Crystal	Functional	Remark	Interfacial cleavage energy [J/m^2]
nickel(111)/beryllium aluminate (101) interface	ML-r2SCAN+rVV10	this method failed a lab check	1.46
Ag(111) on Si-ended W5Si3(110) (W5Si3 structure)	ML-r2SCAN+rVV10	this method failed a lab check	2.04